Estimates for ideal, clean interfaces

ErAs (100) [Fm-3m] on LaH2 (111) [Fm-3m] / ML-estimated r2SCAN+rVV10 / work of separation: 1.3 J/m²
Au (100) [Fm-3m] on KCl (110) [Fm-3m] / ML-estimated r2SCAN+rVV10 (remark: this method failed a lab check: work of separation) / work of separation: 0.43 J/m²
YPd3 (111) [Pm-3m] on MoC (10-10) [P-6m2] / ML-estimated r2SCAN+rVV10 / work of separation: 3.6 J/m²
YIr2 (111) [Fd-3m] on BaMg2As2 (0001) [P-3m1] / ML-estimated r2SCAN+rVV10 (remark: this method failed a lab check: work of separation) / work of separation: 2.14 J/m²
W (110) [Im-3m] on TaN (10-11) [P-6m2] / ML-estimated r2SCAN+rVV10 / work of separation: 4.74 J/m²
CuTe (001) [Pmmn] on YSb (100) [Fm-3m] / ML-estimated r2SCAN+rVV10 / work of separation: 0.38 J/m²
RbNdSe2 (10-14) [R-3m] on CaF2 (110) [Fm-3m] / ML-estimated r2SCAN+rVV10 / work of separation: 0.54 J/m²
PdCu3 (110) [Pm-3m] on LaAlO3 (01-12) [R-3c] / ML-estimated r2SCAN+rVV10 (remark: this method failed a lab check: work of separation) / work of separation: 1.42 J/m²
I4/mmm Sr2ZnN2(001) on F-43m AlAs(110) / ML-estimated r2SCAN+rVV10 / work of separation: 1.09 J/m²
P-3m1 Ge2As2Te5(0001) on F-43m AlAs(111)A / ML-estimated r2SCAN+rVV10 / work of separation: 0.49 J/m²
Ca (001) in contact with Ta2O5 (110) / ML-estimated r2SCAN+rVV10 (remark: this method failed a lab check: a work of adhesion's change between two substrates) / work of separation: 1.84 J/m²
Co (10-10) [P63/mmc] on Ca4Bi2O (001) [I4/mmm] / ML-estimated r2SCAN+rVV10 (remark: this method failed a lab check: work of separation) / work of separation: 1.44 J/m²
Ir (001) in contact with AlF3 (11−20) / ML-estimated r2SCAN+rVV10 (remark: this method failed a lab check: a work of adhesion's change between two substrates) / work of separation: 0.32 J/m²
Fm-3m CoSi2(110) on Ia-3 Gd2O3(110) / ML-estimated r2SCAN+rVV10 (remark: this method failed a lab check: work of separation) / work of separation: 1.55 J/m²
NiGe (101) [Pnma] on Y2Si2O7 (110) [C2/m] / ML-estimated r2SCAN+rVV10 (remark: this method failed a lab check: work of separation) / work of separation: 1.11 J/m²
Cs (110) [Im-3m] on ThO2 (110) [Fm-3m] / ML-estimated r2SCAN+rVV10 (remark: this method failed a lab check: work of separation) / work of separation: 0.43 J/m²
Mg (0001) in contact with Li3PO4 (010) / ML-estimated r2SCAN+rVV10 (remark: this method failed a lab check: a work of adhesion's change between two substrates) / work of separation: 0.42 J/m²
Pm-3m CoGa(110) on Immm Sr2PdO3(001) / ML-estimated r2SCAN+rVV10 (remark: this method failed a lab check: work of separation) / work of separation: 0.9 J/m²
P42/mnm MoO2(001) on P-6m2 WN(0001) / ML-estimated r2SCAN+rVV10 / work of separation: 3.71 J/m²
Rb2Se (110) [Fm-3m] on NaCl (110) [Fm-3m] / ML-estimated r2SCAN+rVV10 / work of separation: 0.55 J/m²
Fm-3m ZrC(100) on I4/m Ta4N5(001) / ML-estimated r2SCAN+rVV10 / work of separation: 2.53 J/m²
Rb2Se3 (010) [Cmc21] on LaRhO3 (100) [Pnma] / ML-estimated r2SCAN+rVV10 / work of separation: 0.73 J/m²
Ag (100) [Fm-3m] on NiSb2 (101) [Pnnm] / ML-estimated r2SCAN+rVV10 / work of separation: 1.6 J/m²
R-3m Ti5Al2C3(0001) on Im-3m Ta(111) / ML-estimated r2SCAN+rVV10 / work of separation: 3.92 J/m²